# Output of a DFT surrogate for real and hypothetical materials

compound & theory & interfacial dipole [eV] \\
\hline
R-3m KErS2(10-11) on P63/mmc WSe2(0001) & ML-r2SCAN+rVV10 & -0.5 \\
monoclinic MgWO$_4$(11$\bar{1}$) on hexagonal Na$_3$P(0001), lattice match 2 & ML-r2SCAN+rVV10 & 1.6 \\
P63/mmc CrSb(10-11) on P21/c HfO2(10-1) & ML-r2SCAN+rVV10 & 0.2 \\
F-43m GaN(110) on P63/mmc WSe2(0001) & ML-r2SCAN+rVV10 & 0.4 \\
pyrochlore La$_2$Zr$_2$O$_7$(110) on tetragonal AuI(001) & ML-r2SCAN+rVV10 & -0.1 \\
Cmc21 HfGeTe4(010) on Pcca BiGaO3(001) & ML-r2SCAN+rVV10 & -0.1 \\
orthorhombic CaCl$_2$(110) on orthorhombic MoO$_3$(100) & ML-r2SCAN+rVV10 & 0.5 \\
tetragonal SnF$_4$(001) on tetragonal HfO$_2$(001) & ML-r2SCAN+rVV10 & 0.2 \\
P-31c Ti3O(10-10) on P-3m1 BaMg2P2(10-11), fit 4 & ML-r2SCAN+rVV10 & 1.0 \\
cubic Mg$_3$NF$_3$(100) on cubic Cu$_3$NbSe$_4$(100) & ML-r2SCAN+rVV10 & -0.3 \\
Pbca HfO2(001) on Imma MgB7(011) & ML-r2SCAN+rVV10 & -0.4 \\
rhombohedral Cs$_2$O(0001) on spinel ZnCr$_2$O$_4$(110), lattice match 2 & ML-r2SCAN+rVV10 & -2.8 \\
fluorite-type PrH$_2$(110) on cubic BaSnO$_3$(110) & ML-r2SCAN+rVV10 & -2.6 \\
I4/mmm Gd2BiO2(001) on Pnma GeS(001) & ML-r2SCAN+rVV10 & -0.3 \\
cubic NiAl(110) on cubic Ge(110), lattice match 2 & ML-r2SCAN+rVV10 & 0.3 \\
cubic CoCr$_2$O$_4$(100) on rhombohedral Ba$_2$NF(10$\bar{1}$4) & ML-r2SCAN+rVV10 & 3.1 \\
rhombohedral CdCl$_2$(0001) on trigonal GeO$_2$(10$\bar{1}$0) & ML-r2SCAN+rVV10 & -0.4 \\
β-BeO$_2$H$_2$(001) on tetragonal Zr$_3$GeO$_8$(001) & ML-r2SCAN+rVV10 & -0.5 \\
I4mm Pb2ZrTiO6(100) [perovskite (110)] on P63mc PbI2(0001) [4H polytype] & ML-r2SCAN+rVV10 & 0.3 \\
Pm-3m HoHg(100) on P63mc CdSe(11-20) & ML-r2SCAN+rVV10 & -1.0 \\
monoclinic TiS$_3$(001) on hexagonal CdSe(11$\bar{2}$0) & ML-r2SCAN+rVV10 & -0.1 \\
hexagonal C(0001) on rhombohedral YOF(0001) & ML-r2SCAN+rVV10 & -0.2 \\
Fm-3m Co(100) on Pnma SrSnO3(010) & ML-r2SCAN+rVV10 & 0.3 \\
I4/mcm W2B(001) on F-43m BAs(110) & ML-r2SCAN+rVV10 & 0.3 \\